amorphous Ta63C26Zr11 oxide by ML-r2SCAN with HSE06's shift (remark: a learned potential made the glass; this method failed a lab check) => estimated optical gap E$_{opt}$ from Tauc extrapolation 4.73 eV
(011) GaPt$_{3}$ surface [Imma] by ML-r²SCAN => work function Φ 5.15 eV
TiZrPb$_{2}$S$_{8}$ [P2/c] by ML-r²SCAN => r2SCAN high-frequency relative permittivity 11.3
MnSr$_{2}$S$_{2}$F$_{2}$ [Pmn2$_{1}$] by ML-r2SCAN+rVV10 => estimated E$_{g}$ 2.62 eV
GaLa$_{3}$O$_{6}$ [Cmc2$_{1}$], Zr on the La site by ML-r2SCAN with HSE06 band edges (remark: further charges may be stable) => E(0/+1) - E$_{VBM}$ 4.72 eV
AgTa$_{0.25}$Nb$_{0.75}$O$_{3}$/BiScO$_{3}$ (substrate: SrHf$_{0.5}$Sn$_{0.5}$O$_{3}$(001)) by an ML model of a dielectric-dependent hybrid + spin-orbit coupling (remark: this method failed a lab check) => band offset CBM(BiScO$_{3}$) − CBM(AgTa$_{0.25}$Nb$_{0.75}$O$_{3}$) 1.06 eV
amorphous In32Ge18Te33Se17 by ML-r2SCAN with HSE06's shift (remark: a learned potential made the glass; this method failed a lab check) => estimated optical gap E$_{opt}$ from Tauc extrapolation 0.55 eV
ZnHgAsBr [Pmma] by ML-r²SCAN => high-frequency dielectric constant 6.17